HgTaO3F in P21/m; ML-DFT-r2SCAN; electron effective mass: 0.68 mₑ
Al (111) in contact with LaAlO₃ (10−10); ML-r2SCAN+rVV10 with HSE06 band edges; Schottky barrier height for electrons: 1.26 eV
amorphous YSiTiON (20.8 at.% Y, 16.1 at.% Si, 1.5 at.% Ti, 51.7 at.% O and 9.9 at.% N); an ML model of a learned potential; density: 4.16 g cm⁻³
Zn₂Mg₃Ba₂ (100) surface in C2/m; ML-RPBE; H adsorption energy (RPBE): -0.33 eV
InSbS4 in I-4, Mg on In's site, in the growth that favours it most; ML-r2SCAN with HSE06 band edges (remark: further charges may be stable); defect formation energy at mid-gap: 0.68 eV
fluorine in silver at 900 K; ML-DFT-r2SCAN; grain boundary segregation free energy: -0.58 eV
amorphous Si56Mg44 oxynitride with 47% N; ML-r2SCAN+rVV10 (remark: a learned potential made the glass); density: 2.88 g cm⁻³
InSiTe3 in C2/m; ML-r2SCAN+rVV10; estimated energy band gap: 0.69 eV
Li₂C₂O₄ (041) surface in Pbam; ML-DFT-r2SCAN; VBM depth below vacuum: 6.43 eV
Si₂PS₂ bilayer; ML-r2SCAN+rVV10 (remark: this method failed a lab check); work of separation: 0.249 J/m^2
GaMnNi₂ (111) surface in I4/mmm; ML-RPBE; adsorption energy of NH₂ calculated with the RPBE functional: -0.28 eV
amorphous Se-Zn-S (33 at.% Zn and 10 at.% S, balance Se); ML-r2SCAN with HSE06's shift (remark: a learned potential made the glass; this method failed a lab check); estimated optical gap E_opt from Tauc extrapolation: 1.76 eV
Au₆Pd₄Ag₁₀Mg₁₅ in P-3m1; ML-DFT-r2SCAN; E_form: -0.41 eV per atom
CrCa₂SbO₆ in P2₁/m; ML-r2SCAN+U and HSE06; ion-clamped dielectric constant: 4.14
Be₁₆As₇PN₂₄ in Cmc2₁; ML-DFT-HSE06; estimated energy band gap: 4.00 eV
Os (0001) in contact with LiF (001); ML-r2SCAN+rVV10 (remark: this method failed a lab check); work of separation: 0.39 J/m^2